Predictions of a model fitted to DFT (not first-principles results).

Compound	Symmetry	System	Theory	Remark	Result
a-HfO2–Sc3Mn interface	-	-	ML-r²SCAN	a learned potential made the glass	work per unit area to separate the interface without relaxation 3.98 J/m²
amorphous SiNH (atomic ratio Si:N:H = 43:32:25, 2.261 g/cm3)	-	-	ML-r²SCAN	a learned potential made the glass	static relative permittivity ε_r 8.0
YZn12	I4/mmm, No. 139	-	ML-r²SCAN	-	predicted band gap E_g 0.00 eV
Ca5Cu2Au	I4/mcm	-	ML-r²SCAN	-	predicted band gap E_g 0.00 eV
TiZnSi	P4/nmm	-	ML-r²SCAN	-	predicted band gap E_g 0.00 eV
Ga(MoO4)F	C2/c, No. 15	-	ML-HSE	-	predicted band gap E_g 5.01 eV
GaN(000-1)/WGe2 interface	-	-	ML-r2SCAN with HSE06 band edges	this method failed a lab check	φ_Bn 0.54 eV
Bi2Se3 monolayer/NbS2 interface	-	-	ML-r2SCAN+rVV10	-	energy per unit area to separate the interface into unrelaxed slabs 0.27 J/m²
Ca8In3(010) slab	P-1, No. 2	-	ML-r2SCAN+rVV10	-	γ_surf 0.72 J/m²
amorphous Te0.84As0.1Ga0.06	-	-	ML-r2SCAN+D3	a learned potential made the glass	formation energy per atom (ΔE_f) 0.07 eV atom⁻¹
Mn2O(001) slab	C2/m, No. 12	-	ML-r²SCAN	-	work function 3.77 eV
Sr3Al2O6	R-3, No. 148	-	ML-PBE0	-	ε_∞ 2.86
amorphous Se0.57Ge0.33Si0.1	-	-	ML-r2SCAN+D3	a learned potential made the glass	formation energy per atom (ΔE_f) -0.22 eV atom⁻¹
Mg4Cd8Te3O9	Pmn21	(110) surface	ML-r2SCAN+rVV10	-	γ_surf 0.72 J/m²
olivine-type MgAl2S4	-	N(S) center, at the chemical potential limit most favorable to the defect	ML-r2SCAN with HSE06 band edges	further charges may be stable	formation energy ΔE_f with the Fermi level at the center of the bandgap 1.48 eV
FeIr6Zn	P4/mmm, No. 123	-	ML-r²SCAN	-	plasma frequency ω_p 4.36 eV
Os(0001)/Al-terminated Nb2AlC(0001)	-	-	ML-r2SCAN+rVV10	this method failed a lab check	W_sep 4.86 J/m²
TiMoSb	P4/nmm, No. 129	-	ML-r²SCAN	-	plasma frequency ω_p 3.25 eV
a-ZrO2–Hf3Os interface	-	-	ML-r²SCAN	a learned potential made the glass	work per unit area to separate the interface without relaxation 4.15 J/m²
amorphous zirconium hafnium oxynitride (Zr0.88Hf0.12O1.195N0.537)	-	-	ML-r2SCAN with HSE06's shift	a learned potential made the glass; this method failed a lab check	predicted Tauc gap energy E_T 3.35 eV
Cs2Cd(SO4)2	C2/c, No. 15	-	ML-r²SCAN	-	electron effective mass 0.58 m0
crystalline AuPt on amorphous Al2O3 with 4.5 O/nm² between them	-	-	ML-r²SCAN	a learned potential made the glass	work per unit area to separate the interface without relaxation 1.74 J/m²
Nb2Ir2InSb	Cm, No. 8	vanadium incorporated on the Ir sublattice	ML-DD-RSH-CAM	further charges may be stable	(+/0) CTL above the VBM 0.32 eV
Sr23HgSb8(BO3)8	P3	(01-12) surface	ML-r²SCAN	-	γ_surf 0.81 J/m²